Estimates from a network trained on simulations for materials that may not exist (not first-principles results).

Sc3P2 in Pnma by ML-DFT-r2SCAN => elastic tensor component C44 69.2 GPa
Zn3NiSr in Pm-3m by ML-DFT-r2SCAN => elastic tensor component C44 16.1 GPa